| Formula | Symmetry | Functional | Remark | Result |
|---|---|---|---|---|
| film of Sr(111) on RuSi(110) (caesium chloride structure) | - | ML-r²SCAN+rVV10 | this method failed a lab check | reversible work per unit area to separate the interface into two free surfaces 2.11 J m⁻² |
| FrFeF4 | Pbcm, No. 57 | ML-r²SCAN+U and HSE06 | - | ε(0) 8.7 |
| Im-3m Ta(100) on P4/nmm WO3(001) | - | ML-r²SCAN+rVV10 with HSE06 band edges | this method failed a lab check | n-type barrier height -0.93 eV |
| amorphous Ta69Ca31 oxynitride with 52% N | - | ML-r²SCAN+rVV10 | a learned potential made the glass | formation energy E_f -2.20 eV per atom |
| Sr3MnPu2O9 | P-3m1, No. 164 | ML-HSE06 | - | estimated E_gap 1.78 eV |
| amorphous Si67Al33 oxynitride with 34% N | - | ML-r²SCAN | a learned potential made the glass | energy of formation -2.25 eV per atom |
| Ni8AlB15O32 | P1, No. 1 | ML-r²SCAN+U | - | shear modulus μ 122 GPa |
| amorphous Al0.81Ba0.19O0.56N0.56 | - | ML-r²SCAN with HSE06's shift | a learned potential made the glass; this method failed a lab check | estimated Tauc gap energy ET 3.76 eV |